Rh with B in solid solution (600 K) by ML-r²SCAN → free energy of solute segregation to grain boundaries -1.18 eV